BaYP4Pt4 (P422, #89) by ML-DFT-r2SCAN → plasmonic figure of merit −ε′/ε″ at 633 nm 0.03
Nd5Co19Sb6 (P6/mmm) by ML-DFT-r2SCAN (remark: 4f moments left out) → degree of transport spin polarisation 54 %